{"formula": "Sn6MnSb2", "sg": "P-62m", "xc": "ML-r2SCAN+rVV10", "plasma energy ħω_p [eV]": 4.03}
{"formula": "Re(0001)/Li₃PO₄(010)", "xc": "ML-r2SCAN+rVV10 with HSE06 band edges", "n-type SBH [eV]": 4.08}
{"formula": "BiAlO3", "sg": "Pmc21", "xc": "ML-HSE06 hybrid DFT", "ε_inf": 4.88}
{"formula": "RbMgBr₃", "sg": "P6₃/mmc, #194", "xc": "ML-r2SCAN+rVV10", "effective mass of electrons [m0]": 0.32}
{"formula": "La₃Y₂₁Bi₈Pt₄", "sg": "P1, #1", "xc": "ML-r2SCAN meta-GGA", "intrinsic resistivity at 300 K [μΩ-cm]": 211}
{"formula": "rhombohedral GeTe(112̄0) on an orthorhombic YAlO₃(001) substrate", "xc": "ML-r2SCAN+rVV10", "remark": "this method failed a lab check", "work per unit area to separate the interface into two free surfaces [J m-2]": 0.79}
{"formula": "NaCuPdF₆", "sg": "P3̄1c, #163", "xc": "ML-r2SCAN+U", "effective mass of electrons [m0]": 8.4}
{"formula": "largely disordered Zr3Rh on amorphous HfSiO4 with 4.5 O/nm² between them", "xc": "ML-r2SCAN meta-GGA", "remark": "a learned potential made the glass; this method failed a lab check", "Φm,eff [eV]": 3.91}
{"formula": "KTlNa₂Br₄", "sg": "P2/m, #10", "xc": "ML-r2SCAN+rVV10", "effective mass of electrons [m0]": 0.59}
{"formula": "Mn", "sg": "P4₁32, #213", "case": "isolated Rh impurity", "xc": "ML-r2SCAN meta-GGA", "impurity solution energy relative to its pure element [eV]": -0.98}
{"formula": "Na₃Mn₉Bi₁₇Sb₂", "sg": "P6/mmm, #191", "xc": "ML-r2SCAN+rVV10", "estimated bandgap [eV]": 0.00}
{"formula": "amorphous Hf₂₉Si₇₁", "xc": "ML-r2SCAN meta-GGA", "remark": "a learned potential made the glass", "density (d) [g/cm^3]": 7.70}
{"formula": "ZrBi", "sg": "Cmcm", "case": "(010) surface", "xc": "ML-r2SCAN meta-GGA", "surface energy [J m-2]": 0.75}
{"formula": "solid solution of bromine in silver at a temperature of 900 K", "xc": "ML-r2SCAN meta-GGA", "GB segregation free energy [eV]": -0.49}
{"formula": "junction between AlₓGa₁₋ₓP (x = 0.625) and AlₓGa₁₋ₓP (x = 0.5), (001) orientation, at the in-plane lattice constant of GaAs", "xc": "ML-HSE06 + SOC", "remark": "this method failed a lab check", "valence-band offset (Al₀.₆₂₅Ga₀.₃₇₅P minus Al₀.₅Ga₀.₅P) [eV]": -0.07}
{"formula": "Cu₁₆Al₁₆TeSe₁₆Ru₁₅", "sg": "C2, #5", "xc": "ML-r2SCANh", "ΔHf [eV per atom]": -0.48}
{"formula": "MgHg2Zn2S5", "sg": "I-4m2", "case": "at 300 K", "xc": "ML-r2SCAN+rVV10", "lattice thermal conductivity without isotope scattering [W/(m K)]": 1.44}
{"formula": "CaLaAuTe3", "sg": "C2/m", "case": "(101) surface, from the bulk band edges", "xc": "ML-r2SCAN+rVV10", "ionization energy [eV]": 4.85}
{"formula": "RbSr₃Ge₂Ta₂O₁₂", "sg": "Pn3̄m, #224", "case": "neutral vacancy on the O sublattice, under oxygen-rich conditions", "xc": "ML-r2SCAN meta-GGA", "defect formation enthalpy ΔHf [eV]": 4.83}
{"formula": "FeGa₂Al", "sg": "P4₂/mnm, #136", "case": "vacancy on the Al sublattice", "xc": "ML-r2SCAN with HSE06 band edges", "remark": "further charges may be stable", "acceptor ionization energy (0/−1) [eV]": 0.38}
{"formula": "La2NiAgC", "sg": "P4/mmm", "xc": "ML-r2SCAN meta-GGA", "remark": "without LO-TO splitting", "top zone-centre optical mode [1/cm]": 598}
{"formula": "R-3m Bi2Te2Se(0001) on R-3m SnSb2Te4(0001)", "xc": "ML-r2SCAN+rVV10 with HSE06 band edges", "valence-band offset (Bi₂Te₂Se minus SnSb₂Te₄) [eV]": -0.63}
{"formula": "amorphous Co35Ti34Zn31 oxide", "xc": "ML-r2SCAN meta-GGA", "remark": "a learned potential made the glass", "zero-frequency dielectric constant": 19.0}
{"formula": "MgHf2W2", "sg": "Cmmm", "xc": "ML-r2SCAN meta-GGA", "ΔHf [eV per atom]": 0.06}
{"formula": "HfZn₂Ni(101)", "sg": "I4̄m2, #119", "xc": "ML-r2SCAN meta-GGA", "surface energy [J m-2]": 1.77}
{"formula": "Tl₂MnF₅·H₂O", "sg": "Cmcm, #63", "xc": "ML-r2SCAN meta-GGA", "remark": "without LO-TO splitting", "top zone-centre optical mode [1/cm]": 3467}
{"formula": "Bi(0001)/monolayer GeS junction", "xc": "ML-r2SCAN+rVV10", "unrelaxed work of separation W_sep [J m-2]": 0.36}
{"formula": "Li₃Hf₃Zn₁₂InRh₂", "sg": "C2/m, #12", "xc": "ML-r2SCAN meta-GGA", "ΔHf [eV per atom]": -0.32}
{"formula": "amorphous SiBaBOxNy (Si:Ba:B = 71:24:5, O:N = 88:12)", "xc": "ML-r2SCAN+rVV10", "remark": "a learned potential made the glass", "elastic modulus (E) [GPa]": 62}
{"formula": "Rh₄GaSb(010)", "sg": "Cmcm, #63", "xc": "ML-r2SCAN meta-GGA", "vacuum work function [eV]": 4.63}
{"formula": "BaCuO₂", "sg": "C2, #5", "xc": "ML-r2SCAN meta-GGA", "remark": "without LO-TO splitting", "top zone-centre optical mode [1/cm]": 566}
{"formula": "Na₂CaGeTe₄", "sg": "I4̄2m, #121", "case": "neutral vacancy on the Te sublattice, under tellurium-rich conditions", "xc": "ML-r2SCAN meta-GGA", "defect formation enthalpy ΔHf [eV]": 1.14}